# Neural-network predictions for materials that may not exist (not simulated directly)

[ML-r²SCAN] HfTiMgOx glass (Hf:Ti:Mg = 70:17:13) (remark: a learned potential made the glass): static dielectric constant ε0 = 20
[ML-r²SCAN] Ge–Si–Te–Se glass (61 at.% Ge, 7 at.% Si, 26 at.% Te and 6 at.% Se) (remark: a learned potential made the glass): static dielectric constant ε0 = 23
[ML-r²SCAN] TiAlHfOx glass (Ti:Al:Hf = 52:28:20) (remark: a learned potential made the glass): static dielectric constant ε0 = 20
[ML-r²SCAN] aluminum potassium oxide glass (K/(Al+K) = 0.15) (remark: a learned potential made the glass): static dielectric constant ε0 = 8
[ML-r²SCAN] amorphous Ni63Al31Si6 oxide (remark: a learned potential made the glass): static dielectric constant ε0 = 10
[ML-r²SCAN] BaHfBiOx glass (Ba:Hf:Bi = 57:33:10) (remark: a learned potential made the glass): static dielectric constant ε0 = 16
[ML-r²SCAN] ZrGaOx glass (Zr:Ga = 74:26) (remark: a learned potential made the glass): static dielectric constant ε0 = 21
[ML-r²SCAN] amorphous Co85Al8B7 oxide (remark: a learned potential made the glass): static dielectric constant ε0 = 12
[ML-r²SCAN] amorphous Si20H39N41 at 2.060 g/cm³ (remark: a learned potential made the glass): static dielectric constant ε0 = 5.1
[ML-r²SCAN] amorphous Hf90Zr10 oxynitride with 6% N (remark: a learned potential made the glass): static dielectric constant ε0 = 21
[ML-r²SCAN] Zn-Sn-In-O glass (cation ratio Zn:Sn:In = 41:35:24) (remark: a learned potential made the glass): static dielectric constant ε0 = 15
[ML-r²SCAN] hafnium strontium oxide glass (Sr/(Hf+Sr) = 0.05) (remark: a learned potential made the glass): static dielectric constant ε0 = 19